Surrogate-model predictions

ML-predicted r2SCAN+rVV10 gives Fm-3m Co2FeGa(100) on top of P-4m2 Si3Ge(110) [diamond structure (100)] (remark: this method failed a lab check: work of separation) a work of separation of 3.39 J/m².

ML-predicted r2SCAN+rVV10 gives Pnma TiSi(110) on C2/m NbSb2(20-1) a work of separation of 1.73 J/m².

ML-predicted r2SCAN+rVV10 gives I4/mmm TiAl3(112) on top of Pmc21 AlGaN2(100) [wurtzite (11-20)] (remark: this method failed a lab check: work of separation) a work of separation of 2.65 J/m².

ML-predicted r2SCAN+rVV10 gives P4/mmm CuAu(101) on top of Pnma Co2Si(001) a work of separation of 2.83 J/m².

ML-predicted r2SCAN+rVV10 gives C2/m BaBiO3(001) on top of Pnnm InS(101) a work of separation of 0.87 J/m².

ML-predicted r2SCAN+rVV10 gives P4/nmm InBi(001) on Pm-3m LuMg(100) a work of separation of 2.06 J/m².

ML-predicted r2SCAN+rVV10 gives P6/mmm LaGa2(0001) on top of P3121 IrGe4(10-10) a work of separation of 2.49 J/m².

ML-predicted r2SCAN+rVV10 predicts that Fd-3m YNi2(111) on Pnma ThS2(001) (remark: this method failed a lab check: work of separation) has a work of separation of 2.2 J/m².

ML-predicted r2SCAN+rVV10 predicts that P-6m2 TaN(11-20) on top of R-3m PtCoO2(0001) has a work of separation of 5.86 J/m².

ML-predicted r2SCAN+rVV10 predicts that Pmmn Ag3Sn(001) on Pmn21 Cu2MgSiS4(110) (remark: this method failed a lab check: work of separation) has a work of separation of 0.53 J/m².

ML-predicted r2SCAN+rVV10 predicts that the interface between Al(111) and Si-terminated Mo3Si(110) (remark: this method has passed no lab check, and failed one on pairs that react) has a work of separation of 2.55 J/m².

ML-predicted r2SCAN+rVV10 predicts that I4/m Nb5Te4(100) on top of Pnma Sr3SiO(100) (remark: this method failed a lab check: work of separation) has a work of separation of 0.66 J/m².

ML-predicted r2SCAN+rVV10 gives P-3m1 HfS2(0001) on Cmcm InI(001) a work of separation of 0.27 J/m².

ML-predicted r2SCAN+rVV10 predicts that I4/mmm Hf3Te2(001) on top of I-42d AgInSe2(101) (remark: this method failed a lab check: work of separation) has a work of separation of 0.3 J/m².

ML-predicted r2SCAN+rVV10 gives Fm-3m Pb(111) on top of Pnma Pt2Ge3(100) a work of separation of 1.99 J/m².

ML-predicted r2SCAN+rVV10 predicts that R-3m KNdTe2(0001) on top of P21212 As2SO6(001) has a work of separation of 0.58 J/m².

ML-predicted r2SCAN+rVV10 gives Fdd2 Y3Ge5(011) on top of P21/m HfSe3(101) (remark: this method failed a lab check: work of separation) a work of separation of 0.96 J/m².

ML-predicted r2SCAN+rVV10 gives R-3c Ni3C(01-12) on top of Pm-3m LaMg(110) a work of separation of 3.52 J/m².

ML-predicted r2SCAN+rVV10 predicts that Pm-3m ScRh3(111) on top of Pm-3m NbRh3(111) has a work of separation of 5.26 J/m².

ML-predicted r2SCAN+rVV10 predicts that the interface between Mo(110) and Ti-terminated Ti2SC(0001) (remark: this method has passed no lab check, and failed one on pairs that react) has a work of separation of 4.63 J/m².

ML-predicted r2SCAN+rVV10 gives Pm-3n Nb3Ge(100) on top of P42/mnm RuO2(110) a work of separation of 4.34 J/m².

ML-predicted r2SCAN+rVV10 predicts that I41md NbAs(001) on top of P63/m Nb3Se4(10-10) has a work of separation of 2.68 J/m².

ML-predicted r2SCAN+rVV10 gives I4/mmm In(001) on top of P6/mmm HfB2(10-11) a work of separation of 1.85 J/m².

ML-predicted r2SCAN+rVV10 predicts that I41/amd Sn(110) on top of P-3m1 BaMg2As2(0001) (remark: this method failed a lab check: work of separation) has a work of separation of 0.69 J/m².